Learned estimates of DFT results (not simulated directly):

With ML-DFT-r2SCAN, we obtain for IrCuU [Imma] a spectral width of the hyperbolic regime of 0.000 eV.
Calculations on RhAcSi$_3$ [Cmcm] with ML-DFT-r2SCAN yield a spectral width of the hyperbolic regime of 0.000 eV.